A fitted model's guesses for known or invented materials.

Compound	Space group	Method	Result
RhSbSe	P2_13, #198	ML-DFT (r2SCAN)	elastic constant (C11) 257 GPa
CaMgCd3Hg3Te8	Pmn2_1, #31	ML-r2SCAN+rVV10	estimated least direct gap with spin-orbit coupling 0.82 eV
MgNi5PdAu2	Immm, #71	ML-DFT (r2SCAN)	lowest plasmon 12.1 eV
K10Y3Al5S9O8	I4_1/amd, #141	ML-DFT (r2SCAN)	r2SCAN gap without the coupling 3.41 eV